Within ML-r2SCAN, hexagonal PtNi6Al (space group P-6m2, no. 187) is found to have a cohesive energy per atom of 4.83 eV per atom.